Approximate values: calculated results with some random noise added.

The approximate r2SCAN meta-GGA functional places the migration barrier along [0 1 0] for vacancy-mediated Y diffusion on the Ti sublattice in O2Ti (No. 141, anatase, charge state -5) (remark: The guest and the vacancy have formal charges of one sign, so they may repel, and be kept together only by the definition) at 2.45 eV.
At the approximate PBE0 level, the pairing energy (H(i)[+1] + O(i)[−2] → (H(i)-O(i))[−1], positive = bound) for the H-O pair (H(i)–O(i)) in bixbyite O3Y2 is about 0.75 eV.
Approximate HSE06 hybrid DFT Em in the (0 0 1) plane for diffusion of interstitial Au in AlN (No. 186, wurtzite, charge state +1): about 1.24 eV.
In approximate r²SCAN+rVV10, the ideal work of separation associated with Pd(111) on matlockite-structured LaOBr(001) (remark: this method failed a lab check: a work of adhesion's change between two substrates) is 0.07 J/m².
The short answer is that the approximate r²SCAN+rVV10 with HSE06 band edges valence band offset of BiClTe with respect to BiI3 for monolayer BiI3 stacked on monolayer BiClTe (remark: this method failed a lab check: barrier for holes) is 0.34 eV.
Question: For Ia-3 Dy2O3(110) on Fd-3m MgSc2S4(110) (remark: 4f levels left out), what is the conduction band offset of Dy2O3 with respect to MgSc2S4 in approximate r²SCAN+rVV10 with HSE06 band edges? Answer: about 1.76 eV.
In the approximate HSE06 hybrid DFT description of Ge substituting for Al or Ga at the Al0.25Ga0.75N/GaN(0001) interface (areal density 2.85 × 10¹⁴ cm⁻²), the impurity segregation energy (interface minus bulk GaN) is 0.1 eV.
If approximate HSE06 hybrid DFT is used for the Be-C pair (Be(In)–C(P)) in zincblende InP (remark: Be_In–C_P(+3) has rearranged away from the named sites), the resulting metastable transition level ε(+3/+2) measured down from the CBM is 1.0 eV.
When the carbon impurity occupying germanium site 24, surrounded by 7 Ti, in an amorphous Ti0.50(Si,Ge)0.50 film contacting Si0.5Ge0.5 (wide sample 6) is treated with approximate HSE06 (VASP, unrelaxed), the energy of segregation from the bulk is 0.21 eV.
The approximate r2SCAN meta-GGA number for the migration barrier along [0 1 0] of vacancy-mediated C diffusion on the O sublattice in HfO4Si (No. 141, zircon-type, charge state -2) (remark: At the highest saddle the closed shell isn't the lowest electronic state) is about 3.91 eV.
The ΔΦBn obtained with approximate r²SCAN (Ansatz, on VASP's structure) for substitutional As on Si site 1 (4 Si neighbors) in layer 3 of the a-Ti0.50(Si,Ge)0.50/Si0.5Ge0.5 contact (sample 23) is -0.76 eV.
The value we adopt for the approximate HSE06 hybrid DFT pairing energy (neutral pair from neutral constituents, positive = bound) of the Hf-O pair (Hf(Si)–O(i)) in beta-N4Si3 is 0.57 eV.
Evaluating the conduction band offset of Cs2ZrCl6 with respect to GeO2 for Cs2ZrCl6(110) [Fm-3m]/GeO2(100) [P4_2/mnm] with approximate r²SCAN+rVV10 with HSE06 band edges gives about 2.6 eV.
The approximate HSE06 hybrid DFT functional places the pairing energy (Fermi level in the middle of the gap, positive = bound) for the S-H pair (S(O)–H(i)) in monoclinic Ga2O3 at about -0.2 eV.
Evaluating the E_f^vac for Nb migration by the vacancy mechanism in Ru (P63/mmc, hcp, on Ru's site, paired with a vacancy of Ru) with approximate r2SCAN meta-GGA gives about 3.0 eV.
